Estimates, from a fitted model

# ML-estimated longitudinal sound velocity v_L [m/s]; ML-estimated melting temperature [kelvins]; ML-estimated average atomic volume [Å³ per atom]; ML-estimated heat of formation [eV/atom]
Eu2CdSb2, 3269, 1366, 31.0, -1.0
Ti2AlC0.1N0.9, 8710, 2333, 13.01, -1.2
Ni4Sb10.66Sn1.34, 4222, 950, 22.6, -0.19
Ca3Y2Ti3O12, 7982, 2149, 12.05, -3.6
Ru3Co2Ni3S12, 5689, 1203, 15.42, -0.53
Ag3SbSe4, 2951, 849, 26.0, -0.15
Sb2Zn0.6Te2.4, 3094, 808, 30.7, -0.22
WRb5Br9, 2194, 776, 36.8, -1.6
CaMn(CO3)2, 6598, 1293, 11.10, -2.2
Be2GeH2O5, 6922, 1187, 9.28, -2.2
Cd2SiH2O5, 4922, 1189, 11.41, -1.8
TiHoKO4, 6012, 1837, 13.79, -3.3
BiNiIn, 3528, 890, 21.1, -0.14
HfBaAs2O8, 4493, 1684, 15.50, -2.5
Br4Os, 2060, 503, 29.1, -0.31
BeP, 9139, 1587, 12.98, -0.44